Estimates from a network trained on simulations (not calculations).

AlGaN₂ (101̄0)/BePd interface
functional: ML-r²SCAN with HSE06 band edges
remark: this method failed a lab check
electron barrier: 1.9 eV